Estimates, from a fitted model

Columns: ML-estimated highest phonon frequency [cm⁻¹]; ML-estimated bulk modulus B [GPa]; ML-estimated ΔH_f [eV per atom]; ML-estimated shear modulus [GPa]
zirconium barium oxide (Zr0.97Ba0.03O2) | 740 173 -3.8 89
Ta2O2F3 | 750 115 -2.9 59
Na4Ca6VRe3O21 | 890 80 -2.5 39.8
cesium copper nitride (CsCuN2) | 1600 22.7 0.05 11.1
P4InS8 (No. 216) | 600 17.8 -0.33 10.1
rubidium molybdenum carbide (Rb2MoC2) | 1600 25.0 0.10 11.6
AgTe2Br | 170 25.0 -0.24 9.2
Sr2ZnGe2S7 | 460 46.7 -1.3 21.9
Rh3Sb13.94Sn0.06 | 200 82 -0.23 39.1
NaYbGeO4 | 830 98 -2.7 46.0
NdGa3Bi4O12 | 740 90 -1.9 38.7
tin aluminum oxide (Sn0.73Al0.27O2) | 820 219 -2.3 109
indium gallium arsenide (In0.9Ga0.1As) | 240 60 -0.30 29.6
beryllium iron hydride (Be2FeH6) | 2300 82 -0.11 63
NaPC2 | 1800 19.6 0.17 11.0
cesium potassium platinum carbide (CsKPtC2) | 1800 35.4 -0.14 16.1
lithium manganese phosphide (LiMnP) | 400 49.0 -0.72 37.4
strontium rhenium hydride (SrReH9) | 2100 26.5 -0.22 17.9
zinc tantalum oxide (Zn3Ta2O6) | 760 124 -2.2 52
Sc2ZnO4 (I4/mmm) | 660 170 -3.3 78
rubidium iron bromide (RbFe2Br5) | 250 15.5 -1.1 7.4
B7Sn2H9C2 | 3000 19.8 -0.07 12.9
MgCu2GeSe4 | 310 64 -0.59 23.4
KCdCCl3F (No. 187) | 1000 17.0 -1.4 7.4
Cs2FeMn(CN)6 (No. 14) | 2000 41.9 -0.19 18.6
europium rhenium hydride (EuReH9) | 2200 30.3 -0.26 20.8
magnesium niobium mercury oxide (Mg12Nb6Hg2O29) | 830 150 -2.8 70
Nb3VSe6 | 320 93 -1.0 53
titanium cobalt telluride (TiCoTe4) | 270 38.6 -0.48 23.4
calcium hafnium aluminum oxide (CaHfAl2O6) | 830 187 -3.6 117
Li3MoCl6 | 370 24.0 -1.7 11.2
yttrium iron bromide (Y6FeBr10) | 250 26.5 -1.8 13.3